Surrogate-model predictions

| Formula | Symmetry | Case | Method | Remark | Result |
|---|---|---|---|---|---|
| monoclinic ZrO2 | P21/c | Hf on Zr's site next to interstitial Fe | surrogate HSE06 | shallow levels aren't counted | thermodynamic 0/-1 level above the valence band 5.02 eV |
| quartz (SiO2) | P3221 | Sc on the Si site beside Mg replacing a Si atom | ML-predicted HSE06 | shallow levels aren't counted | E(0/-1) − E_VBM 2.41 eV |